cubic Y₃Tc₆Sb₃P₂ (Fm3̄m) | ML-r2SCAN+rVV10 (remark: without LO-TO splitting) | maximum zone-center phonon frequency (no LO-TO splitting) 384 cm⁻¹
orthorhombic LiMgGaP₂ (Fdd2) | ML-HSEsol (remark: without LO-TO splitting) | maximum zone-center phonon frequency (no LO-TO splitting) 428 cm⁻¹
trigonal NaSrHgBi (P3̄1c) | ML-r2SCAN+rVV10 (remark: without LO-TO splitting) | maximum zone-center phonon frequency (no LO-TO splitting) 148 cm⁻¹
KBa2PdO4F (I4/mcm) | ML-DFT (r2SCAN) (remark: without LO-TO splitting) | maximum zone-center phonon frequency (no LO-TO splitting) 655 cm⁻¹
TmCrO3 (Pm-3m) | ML-r2SCAN+U (remark: without LO-TO splitting) | maximum zone-center phonon frequency (no LO-TO splitting) 686 cm⁻¹
monoclinic Ca₃PdO₆ (P2₁/c) | ML-DFT (r2SCAN) (remark: without LO-TO splitting) | maximum zone-center phonon frequency (no LO-TO splitting) 650 cm⁻¹
trigonal Tl₄Au₆Se₅ (P31m) | ML-r2SCAN+rVV10 (remark: without LO-TO splitting) | maximum zone-center phonon frequency (no LO-TO splitting) 238 cm⁻¹
rhombohedral Au₄SnP₁₀ (R3m) | ML-DFT (r2SCAN) (remark: without LO-TO splitting) | maximum zone-center phonon frequency (no LO-TO splitting) 492 cm⁻¹
triclinic barium pyroarsenate (P1̄) | ML-DFT (r2SCAN) (remark: without LO-TO splitting) | maximum zone-center phonon frequency (no LO-TO splitting) 892 cm⁻¹
rhombohedral YInSe₂ (R3m) | ML-r2SCAN+rVV10 (remark: without LO-TO splitting) | maximum zone-center phonon frequency (no LO-TO splitting) 206 cm⁻¹
monoclinic BaZn₄Se₅ (C2/m) | ML-r2SCAN+rVV10 (remark: without LO-TO splitting) | maximum zone-center phonon frequency (no LO-TO splitting) 257 cm⁻¹
Rb4PbO3 (Pbca) | ML-DFT (r2SCAN) (remark: without LO-TO splitting) | maximum zone-center phonon frequency (no LO-TO splitting) 493 cm⁻¹
orthorhombic potassium phosphate tribasic (Pmn2₁) | ML-DFT (r2SCAN) (remark: without LO-TO splitting) | maximum zone-center phonon frequency (no LO-TO splitting) 1037 cm⁻¹
monoclinic As₆P₉C₂N₃ (Pm) | ML-r2SCAN+rVV10 (remark: without LO-TO splitting) | maximum zone-center phonon frequency (no LO-TO splitting) 1705 cm⁻¹
rhombohedral Ba₃Ho₄O₉ (R32) | ML-DFT (r2SCAN) (remark: without LO-TO splitting) | maximum zone-center phonon frequency (no LO-TO splitting) 677 cm⁻¹
BaCe2ZnS5 (I4/mcm) | ML-DFT (r2SCAN) (remark: without LO-TO splitting) | maximum zone-center phonon frequency (no LO-TO splitting) 372 cm⁻¹